Estimates, from a fitted model

For each compound: ML-estimated maximum zone-centre phonon frequency [cm⁻¹]; ML-estimated rigidity modulus [GPa]; ML-estimated room-temperature thermal conductivity [W m⁻¹ K⁻¹]; ML-estimated formation enthalpy [eV/atom]
YDy$_{2}$ClO$_{4}$ is 636, 47, 3.57, -3.7
K$_{2}$TcBr$_{6}$ is 255, 7.4, 0.70, -1.3
FeCo$_{0.9}$Ni$_{0.1}$ is 300, 80, 111, -0.12
Pd$_{7}$As$_{3}$ (P6$_{3}$mc) is 237, 24, 10.2, -0.41
Na$_{4}$MgP$_{2}$ is 367, 15, 2.42, -0.56
Rb$_{2}$Zr$_{3}$La$_{2}$O$_{10}$ is 755, 62, 2.23, -3.5
La$_{2}$Li$_{0.78}$Cu$_{0.22}$O$_{4}$ is 674, 52, 2.51, -3.2
Li$_{2}$CdH$_{4}$ (Pbam) is 1452, 21, 2.19, -0.19
GdMoC$_{2}$ is 798, 100, 14.5, -0.39
Ta$_{4}$Ti$_{3}$I$_{6}$O$_{11}$ is 782, 28, 2.22, -2.3
Zn$_{6}$Cu$_{5}$As$_{4}$I$_{6}$O$_{18}$ is 823, 19, 1.51, -1.2
SnGeS (P4/nmm) is 284, 25, 8.4, -0.29
SnC7 (Fd-3m) is 1289, 230, 207, 0.63
Ni4Nb2Cu9 is 294, 65, 38.6, -0.06
Hf$_{4}$PdCo$_{2}$Se$_{12}$ (C2/m) is 250, 24, 2.29, -1.1
SrBi12Te5O34 is 753, 44, 1.33, -1.3
Cl$_{3}$O$_{6}$WY$_{3}$ is 775, 52, 1.86, -3.1
CsIF$_{4}$ is 540, 7.0, 0.60, -2.0
KLaTeO is 424, 20, 2.47, -2.4
As$_{2}$S$_{0.04}$Se$_{2.96}$ is 291, 13, 1.17, -0.17
Sr$_{2}$Ga$_{2}$FeSb$_{2}$S$_{9}$ is 412, 19, 0.82, -1.1
Mg2As0.34P1.66O7 is 1220, 62, 3.46, -2.8
Cu$_{2}$CoSO$_{6}$ is 1203, 32, 2.57, -1.2
Al$_{1.6}$S$_{4}$Ga$_{0.4}$Ni is 528, 30, 3.23, -1.1
Dy$_{2}$MgGeO$_{6}$ is 725, 90, 3.83, -3.3
KBC$_{2}$N$_{2}$ is 2385, 10, 3.22, -0.33
In$_{2}$Sb$_{2}$P$_{2}$O$_{13}$ is 1085, 51, 6.5, -2.1
Li$_{0.8}$Sr$_{0.2}$ZnP is 400, 52, 3.81, -0.71
SrTb2MnO6 is 679, 75, 1.80, -3.2
In$_{2}$NMn$_{3}$ (P4$_{1}$32) is 472, 52, 4.30, -0.21
K3YP2O8 is 1112, 31, 1.81, -2.9
Sc3Fe5Se12 is 282, 21, 2.46, -0.9